ML estimates for possibly hypothetical materials (not simulated directly):

ML-r²SCAN with HSE06 band edges run on Bi₂O₂Se (P3̄m1), O vacancy (remark: further charges may be stable) finished: E(+/0) - E_VBM = 1.32 eV
ML-r²SCAN with HSE06 band edges run on NaAlSe₂ (Cc), Cu-on-Al substitution, in the growth that favours it most (remark: further charges may be stable) finished: E_form (E_F at midgap) = 0.63 eV
ML-r²SCAN run on NaTi2CrOs3Pt8 (P-3m1) finished: estimated bandgap energy = 0.00 eV
ML-r²SCAN run on Sc₃SiTe₂ (P3̄m1) finished: bulk resistivity at room temperature = 26.9 micro-ohm cm
ML-r²SCAN run on SrSnCo4P4 (P4/mmm) finished: compression modulus = 96 GPa
ML-r²SCAN+rVV10 run on BaHg₃S₄ (P4/mmm) finished: hole effective mass m_p* = 0.90 m₀
ML-r²SCAN+D3 run on amorphous Te-P-As (18 at.% P and 15 at.% As, balance Te) (remark: a learned potential made the glass) finished: formation energy = 0.12 eV atom⁻¹
ML-r²SCAN+rVV10 run on Zn2BiSb3 (P212121), at 300 K finished: phonon thermal conductivity of the isotopically pure crystal = 3.4 W/m·K
ML-r²SCAN+rVV10 run on amorphous Ge-S-Te (45 at.% S and 8 at.% Te, balance Ge) (remark: a learned potential made the glass) finished: density = 3.88 g/cm3
ML-r²SCAN+U run on NiCo₃O₈ (Cmc2₁) finished: estimated bandgap energy = 0.98 eV
ML-r²SCAN run on Y5ThTe2 (P63/mmc) finished: bare plasma frequency ω_pl = 2.01 eV
ML-r²SCAN run on Ba₃SrTi₂Zr₂O₁₂ (Pn3̄m) finished: shear modulus μ = 111 GPa